1. Mg10Be16Si3N21 (space group Pna2_1): ML-hybrid DFT (HSE06) (remark: without LO-TO splitting) highest zone-center phonon frequency 1029 cm⁻¹
2. AlFeSiGeO6 (space group P21), (001) surface: ML-r2SCAN+rVV10 ionization potential 5.12 eV
3. C10H12N2O5S (space group Imm2): ML-hybrid DFT (HSE06) predicted band gap 4.21 eV
4. Zn2HgTe3 (space group Cmc21), temperature: 300: ML-DFT (r2SCAN) mean lattice thermal conductivity with one isotope of each element at 300 K by the Boltzmann equation in r2SCAN 1.88 W/(m K)